Machine-learning estimates, not calculations

crystal	functional	remark	work of separation [J/m^2]
TaNi₂ (001) [I4/mmm]/GeSe (100) [Pnma]	ML-predicted r2SCAN+rVV10	this method failed a lab check: work of separation	2.17
Pd (110) [Fm3̄m]/CsPbBr₃ (010) [Pnma]	ML-predicted r2SCAN+rVV10	this method failed a lab check: work of separation	1.35
I4/mmm ZrAl3(001) on P42/mnm CoGa3(100)	ML-predicted r2SCAN+rVV10	-	2.78
TiRe (110) [Pm3̄m]/NdHg (110) [Pm3̄m]	ML-predicted r2SCAN+rVV10	-	2.96
ZrO₂ (110) [Fm3̄m]/AgI (110) [F4̄3m]	ML-predicted r2SCAN+rVV10	-	0.63
CuAl (001) [C2/m]/Sr₂Nb₂O₇ (010) [Cmc2₁]	ML-predicted r2SCAN+rVV10	this method failed a lab check: work of separation	1.42
Th (110) [Fm3̄m]/BaZrO₃ (110) [Pm3̄m]	ML-predicted r2SCAN+rVV10	this method failed a lab check: work of separation	1.59
Hf₂Si (001) [I4/mcm]/ErAs (100) [Fm3̄m]	ML-predicted r2SCAN+rVV10	-	2.56
Rh (110) [Fm3̄m]/TiAl₃ (001) [I4/mmm]	ML-predicted r2SCAN+rVV10	-	5.28
P-3m1 TiTe2(0001) on R-3m Ba3V2O8(0001)	ML-predicted r2SCAN+rVV10	this method failed a lab check: work of separation	0.26
Fm-3m Ac(111) on Pm-3m Ca3SnO(110)	ML-predicted r2SCAN+rVV10	this method failed a lab check: work of separation	0.98
RbAlF₄ (001) [P4/mbm]/Lu₂Ti₂O₇ (100) [Fd3̄m]	ML-predicted r2SCAN+rVV10	-	0.22
SrSn₂As₂ (0001) [R3̄m]/PtSi (101) [Pnma]	ML-predicted r2SCAN+rVV10	-	1.36
HfTe₅ (010) [Cmcm]/TaSi₂ (101̄1) [P6₄22]	ML-predicted r2SCAN+rVV10	-	1
P-3m1 TiSe2(0001) on P4/mbm Mo3B2(201)	ML-predicted r2SCAN+rVV10	-	1.35
Pm-3n Mo3Ga(110) on Im-3m Ir3Ge7(110)	ML-predicted r2SCAN+rVV10	-	4.12